Machine-learning estimates, not calculations

compound, method, remark, work of separation [J/m²]
SiC(110) (F-43m)/cubic C(111) junction, surrogate r²SCAN+rVV10, -, 5.92
TiO(001)/BiGaO3(001) junction, surrogate r²SCAN+rVV10, this method failed a lab check: work of separation, 2.03
Pd(100)/RbI(100) junction, surrogate r²SCAN+rVV10, this method failed a lab check: work of separation, 0.74
Pt(100)/tetragonal GeO2(100) junction, surrogate r²SCAN+rVV10, this method failed a lab check: work of separation, 0.82
CuInSe2(110)/RbCl(110) junction, surrogate r²SCAN+rVV10, -, 0.32
I-43d Y2C3(100) on F-43m CuI(100), surrogate r²SCAN+rVV10, this method failed a lab check: work of separation, 0.9
SrSn(010)/TaO2(100) junction, surrogate r²SCAN+rVV10, -, 1.18
YbIn(110)/TbMg(111) junction, surrogate r²SCAN+rVV10, -, 1.99
Sn(100)/Cs2GeF6(110) junction, surrogate r²SCAN+rVV10, this method failed a lab check: work of separation, 0.34
Fm-3m Au(100) on P-3m1 Ba3MgNb2O9(01-11), surrogate r²SCAN+rVV10, this method failed a lab check: work of separation, 0.95
Hf3AlN(001)/NiSb2(010) junction, surrogate r²SCAN+rVV10, -, 2
bcc W(111)/Zr3Al3C5(0001) junction, surrogate r²SCAN+rVV10, -, 3.27
MgSiN2(100) covered by Ce(001), surrogate r²SCAN+rVV10, this method failed its lab check, 2.13
YCu5(0001)/ZrS(001) junction, surrogate r²SCAN+rVV10, -, 1.58
TaMoN(001)/Sr(10-10) junction, surrogate r²SCAN+rVV10, -, 1.16
HfTe2(0001)/K2PtCl6(111) junction, surrogate r²SCAN+rVV10, this method failed a lab check: work of separation, 0.26